Q: What does ML-r²SCAN + spin-orbit coupling give for I20H10Cl2N2 [C2/c, monoclinic]?
A: The spin splitting ΔCB is 0.0 meV.